Machine-learning estimates, not calculations

α-Al2O3 [R-3c], Cd on Al's site next to interstitial Co / ML-predicted HSE06 hybrid DFT (remark: shallow levels aren't counted) / acceptor level (−1/0) above Ev 7 eV
GaN [P63mc, hexagonal], Ru interstitial migration, wurtzite, triply positive / surrogate r2SCAN meta-GGA / migration barrier 1.92 eV
zircon (ZrSiO4), (B_Zr + V_O) complex / ML-estimated HSE06 hybrid DFT (remark: shallow levels aren't counted) / triple acceptor level (−3/−2) above Ev 5.99 eV
4H-SiC [P63mc, hexagonal], (Sn_C + O_i) complex / ML-estimated HSE06 hybrid DFT / association energy (> 0 is attractive) for Sn_C[0] + O_i[0] ⇌ (Sn_C–O_i)[0] 0.35 eV